Surrogate-model predictions

Within estimated HSE06, Sb on B's site next to interstitial Mn in h-BN (P63/mmc) is found to have a binding energy (positive if they attract) (Sb_B(0) + Mn_i(+1) → Sb_B–Mn_i(+1)) of 1.52 eV.
Within estimated HSE06, a silicon monovacancy adjacent to an interstitial sodium atom in alpha-quartz SiO2 (remark: shallow levels aren't counted) is found to have a transition level above valence band (-2/-3) of 4.96 eV.